All results below come from a machine-learned surrogate that estimates what the named method would give; none is a calculation or measurement. Some random noise has been added.

With the estimated r2SCAN+rVV10 functional, the work of separation (relaxed, with the impurity staying on whichever surface gives the lower energy) for Ag(111) in contact with IrO2(110) (rutile structure) across an interface containing F at an areal density of 6.4 nm^-2 (remark: this method has passed no lab check, and failed one on pairs that react) works out to 1.88 J/m².
The pair binding strength (energy by which the neutral pair lies below its separate neutral constituents) for Zr occupying one B site with substitutional Bi on the B site as its nearest neighbour in BN (P63/mmc), according to estimated HSE06, is about 1.9 eV.
Estimated r2SCAN puts the bulk-to-interface segregation energy for the amorphous Sc0.6La0.4O1.5/Si(001) heterointerface hosting the Se_Si substitutional defect (remark: an idealized interface; a learned potential made the glass) at -1.3 eV.
The estimated HSE06 result for the neutral-state binding energy of the centre in BeO (P63mc) resulting from the capture of interstitial Fe by a vacancy left by a missing Be atom is 11.1 eV.
The defect binding energy (pair and separate parts all uncharged, positive means bound) for an extra Mn atom between lattice sites in the first coordination shell of one P atom in place of a host Ge atom in germanium, according to estimated HSE06, is 0.72 eV.
Property: interstitial trapping energy (energy before capture minus energy after, neutral charge states throughout); system: the Li interstitial added to a cluster of two Se substituted next to a vacancy in Ge (Fd-3m); estimated HSE06 value: 1.65 eV.
In estimated HSE06, the neutral complex binding energy associated with Hf substituting for Mo with an extra Co atom on the monolayer as its nearest neighbour in monolayer MoS2 is 1.96 eV.
When one O atom in an interstitial position trapped by the vacancy-centred Zn3V cluster in Si is treated with estimated HSE06, the interstitial binding energy (relative to the existing neutral cluster and a distant neutral interstitial, positive if bound) is 2.3 eV.
Using estimated HSE06, we find that the sequential binding energy (energy with which the preformed neutral cluster holds one further neutral interstitial) for interstitial Ni held at a vacant site bordered by two P in substitutional positions in Si (Fd-3m) is 3.16 eV.
For a system consisting of a film of TiN(001) on sinoite-type Si2N2O(110) with F at 6.3 atoms per nm² at the interface (remark: not checked against measurements), the estimated r2SCAN work of separation (relaxed, with the impurity staying on whichever surface gives the lower energy) is 0.62 J/m2.
For the pair dissociation energy (energy needed to split the neutral pair into isolated neutral defects) for a pair of adjacent defects in rutile SnO2 comprising the Al interstitial and the Mg-on-Sn substitution, the estimated HSE06 value is about 5.6 eV.
The estimated HSE06 value of the interstitial trapping energy (energy before capture minus energy after, neutral charge states throughout) for one Co atom in an interstitial position added to the Be4V cluster in silicon is 1.51 eV.
For Al occupying one Si site at the interface between Ta3Sn and Si(110) (remark: an idealized interface), the estimated r2SCAN best-site segregation energy is -1.9 eV.
The pair binding strength (energy by which the neutral pair lies below its separate neutral constituents) for substitutional Ni on the Ge site next to Zn substituting for Ge in germanium, according to estimated HSE06, is 0.18 eV.
